Within ML-DFT (r2SCAN), a (110)-oriented surface of orthorhombic ruthenium aluminum silicide (Ru3Al2Si) (Cmmm, orthorhombic) is found to have a work function φ of 4.5 eV.

Within ML-HSE06 with spin–orbit coupling, Cd0.4375Mg0.5625S/Hg0.0625Cd0.9375S on InP(110) (remark: this method failed a lab check) is found to have a band offset CBM(Hg0.0625Cd0.9375S) − CBM(Cd0.4375Mg0.5625S) of -0.7 eV.

A (01-2)-oriented surface of triclinic barium strontium hafnium telluride (Ba3SrHf4Te12) (P1, triclinic) was studied in ML-DFT (r2SCAN), where its surface energy γ equals 0.4 J m⁻².

Within ML-r2SCAN+U, rhombohedral titanium niobium vanadium oxide (Ti6NbV6O26) (R3, rhombohedral) is found to have a ΔHf of -2.9 eV/atom.